Learned estimates of DFT results for real and hypothetical materials (not calculations):

| formula | functional | remark | work of interfacial separation [J m⁻²] |
|---|---|---|---|
| P63mc MoN (10-10)/P6/mmm BaAg5 (10-10) | ML-r2SCAN+rVV10 | this method failed a lab check | 2.00 |
| C2/m NbAs2 (20-1)/F-43m ScNiSb (110) | ML-r2SCAN+rVV10 | this method failed a lab check | 1.97 |
| Fm-3m MgO (100)/P21/c TaON (111) | ML-r2SCAN+rVV10 | this method failed a lab check | 1.17 |
| Pm-3m NbIr3 (100)/Immm LiC (101) | ML-r2SCAN+rVV10 | this method failed a lab check | 2.32 |
| P63/mcm Zr5Ge3(10-11) on R-3m YOF(0001) | ML-r2SCAN+rVV10 | this method failed a lab check | 0.78 |
| Fm-3m ScN(100) on Fm-3m BaTe(100) | ML-r2SCAN+rVV10 | this method failed a lab check | 0.49 |
| F-43m BeSe (110)/Pnnm InS (100) | ML-r2SCAN+rVV10 | this method failed a lab check | 0.30 |
| P4mm BaTiO3(100) on I41/amd ZrSiO4(110) | ML-r2SCAN+rVV10 | this method failed a lab check | 1.12 |
| F-43m ZnS (110)/I-42d CuPN2 (101) | ML-r2SCAN+rVV10 | this method failed a lab check | 1.12 |
| I41/amd TiO2(101) on Pn-3m Cu2O(110), fit 2 | ML-r2SCAN+rVV10 | this method failed a lab check | 1.03 |
| Fd-3m ZnGa2O4(110) on Pnma YAlO3(100), fit 2 | ML-r2SCAN+rVV10 | this method failed a lab check | 2.95 |
| Fm-3m Cu(110) on P-1 Mg2V2O7(001) | ML-r2SCAN+rVV10 | this method failed a lab check | 0.88 |
| Pmmn Cu3Sn(001) on Pnma YScO3(001) | ML-r2SCAN+rVV10 | this method failed a lab check | 1.08 |
| C2/c Cu6Sn5 (100)/I-43m Ca4Al6O13 (100) | ML-r2SCAN+rVV10 | this method failed a lab check | 0.76 |
| Pnnm NiSb2 (010)/Fm-3m Ni (110) | ML-r2SCAN+rVV10 | this method failed a lab check | 2.83 |
| Pm-3n V3Si(110) on F-43m CdS(110) | ML-r2SCAN+rVV10 | this method failed a lab check | 2.79 |
| P63/mmc Sm (0001)/C2/m MnPS3 (001), coincidence cell 2 | ML-r2SCAN+rVV10 | this method failed a lab check | 2.45 |
| P63mc ZnO (11-20)/I-42d MgGeAs2 (100) | ML-r2SCAN+rVV10 | this method failed a lab check | 1.32 |
| Pm-3m LaPb3 (100)/F-43m BP (100) | ML-r2SCAN+rVV10 | this method failed a lab check | 2.17 |
| Pnnm RuP2 (010)/Fm-3m Au (111) | ML-r2SCAN+rVV10 | this method failed a lab check | 1.92 |
| P63/mmc Ta3AlC2(0001) on Pnma Pd3B(001) | ML-r2SCAN+rVV10 | this method failed a lab check | 4.67 |
| P21/m PbTi3O7 (101)/R3m InSe (0001) | ML-r2SCAN+rVV10 | this method failed a lab check | 0.27 |
| Fm-3m Co2FeAl(110) on Pnnm PtO2(100), fit 2 | ML-r2SCAN+rVV10 | this method failed a lab check | 3.81 |
| Fm-3m Pt(100) on Pnma LaGaO3(001) | ML-r2SCAN+rVV10 | this method failed a lab check | 1.79 |
| Fm-3m BaSe (100)/P63/mmc BN (0001) | ML-r2SCAN+rVV10 | this method failed a lab check | 0.33 |
| Pm-3m SrTl (100)/P63/mmc Ru (0001) | ML-r2SCAN+rVV10 | this method failed a lab check | 2.69 |
| Fm-3m NbC(100) on I-43m Li3NbO4(110) | ML-r2SCAN+rVV10 | this method failed a lab check | 0.86 |
| P-62m SrAs (10-10)/I-42m Ag2ZnSnS4 (001) | ML-r2SCAN+rVV10 | this method failed a lab check | 1.22 |
| Im-3m Cr (100)/Fm-3m Cu (100), coincidence cell 4 | ML-r2SCAN+rVV10 | this method failed a lab check | 2.89 |
| I4/mmm MoSi2 (101)/P-3m1 La2O3 (0001) | ML-r2SCAN+rVV10 | this method failed a lab check | 1.30 |
| P213 FeSi (110)/Pna21 MgSiN2 (100) | ML-r2SCAN+rVV10 | this method failed a lab check | 2.24 |
| P63/mmc Ti3AlC2(0001) on I41/amd MoB(001) | ML-r2SCAN+rVV10 | this method failed a lab check | 5.09 |